## magnesium beryllium telluride (MgBe3Te4) (space group Pmn21)
ML-r2SCAN+rVV10 results
bulk modulus: 54 GPa

## intermetallic NiIr4Pt3 (space group R3m)
ML-r²SCAN results
predicted band gap: 0.00 eV

## FeInTeO6 (space group P42nm)
ML-r2SCAN+U and HSE06 results
static dielectric constant: 13.7

## Bi2Cu2ScO4Te2 (space group I4/mmm), (211) surface
ML-r2SCAN+rVV10 results
surface energy: 0.71 J/m2

## Rb6Sn6Sb3P5 (space group P21)
ML-r2SCAN+rVV10 results
mean electron effective mass: 0.67 m_e

## a-Ge0.39As0.42Te0.19
ML-r2SCAN+rVV10 results
remark: a learned potential made the glass
Young's modulus: 38.5 GPa

## KGdSiO4 (space group Pnma)
ML-r2SCAN and HSE06 results
static dielectric constant: 9.8

## intermetallic Cd7In2Bi2 (space group R-3m)
ML-HSE results
predicted band gap: 0.00 eV

## In0.4375Ga0.5625As/In0.0625Ga0.9375As0.3125Sb0.6875 on GaSb(110)
ML-HSE06 + SOC results
remark: this method failed a lab check
hole barrier from the first layer into the second: -0.35 eV

## Ba7Ca4B6S20 (space group Pm)
ML-r²SCAN results
bulk modulus: 40.6 GPa

## a-Al0.5Si0.29La0.21O1.645
ML-r2SCAN+rVV10 results
remark: a learned potential made the glass
Young's modulus: 95 GPa

## AuGeSe(010) surface (space group Pmn21)
ML-r2SCAN+rVV10 results
surface energy: 0.25 J/m2

## manganese titanium vanadium oxide (MnTiV2O6) (space group P1)
ML-r2SCAN+U results
shear modulus: 78 GPa

## strontium rhodium indium nitride (SrRh2In2N) (space group I4/mmm)
ML-r²SCAN results
bulk modulus: 111 GPa

## lithium indium arsenide (Li5In10As) (space group P4/mmm), (103) slab
ML-r²SCAN results
surface energy: 0.46 J/m2

## Hf3FeAs6 (space group R-3m)
ML-r²SCAN results
mean linear thermal expansion at 300 K: 11.0 ppm/K

## sodium yttrium bismuth sulfide (Na4Y3BiS8) (space group R-3m), (01-15) slab
ML-r²SCAN results
surface energy: 0.55 J/m2

## a-Ba0.61Zr0.39O1.39
ML-r²SCAN results
remark: a learned potential made the glass
static dielectric constant: 17.1

## YGa4N5 (space group R3m)
ML-r²SCAN results
predicted band gap: 1.17 eV

## CrNiS4 (space group P-6m2)
ML-HSE results
predicted band gap: 0.17 eV

## TiN (space group Fm-3m)
ML-r²SCAN results
mean linear thermal expansion at 300 K: 6.9 ppm/K

## ordered Si0.75Ge0.25O2 (space group I-42m), one germanium and one silicon atom with their lattice sites swapped, charge: 0
ML-r²SCAN results
energy to exchange two nearby atoms: -0.10 eV

## MgCu2 on Si(001)
ML-r²SCAN results
interface energy: 0.70 J/m²

## amorphous Al41Sc37As22 oxide
an ML model of a learned potential results
density: 3.53 g/cm³

## AgIn5Ga2(SiO3)8 (space group P-1)
ML-r²SCAN results
bulk modulus: 97 GPa

## GdSi on top of InAs(110)
ML-r²SCAN results
interface energy: -0.42 J/m²

## quartz-type SiO2(0001)–RuAl(110) interface
ML-r2SCAN+rVV10 results
remark: this method failed a lab check
work of separation: 0.31 J/m²

## hafnium manganese chromium silicide (Hf2MnCrSi2) (space group P1)
ML-GGA-PBEsol results
shear modulus: 94 GPa

## In0.75Ga0.25P/In0.25Al0.75As0.5Sb0.5 heterojunction, pseudomorphic on ZnS0.25Te0.75(110)
ML-HSE06 + SOC results
remark: this method failed a lab check
hole barrier from the first layer into the second: -0.56 eV

## TiSe on Ge(001)
ML-r²SCAN results
interface energy: 0.93 J/m²

## In0.875Ga0.125As0.1875P0.8125/Al0.6875Ga0.3125As0.25Sb0.75 on In0.5Al0.5As0.0625P0.9375(001)
ML-HSE06 + SOC results
remark: this method failed a lab check
hole barrier from the first layer into the second: -0.82 eV

## Cu(111) on top of GaSb(110)
ML-r2SCAN+rVV10 with HSE06 band edges results
remark: this method failed a lab check
electron barrier: 0.39 eV